- Ca4BiPO(100) (space group I4mm), from the bulk band edges: ML-r2SCAN+rVV10 IP 3.5 eV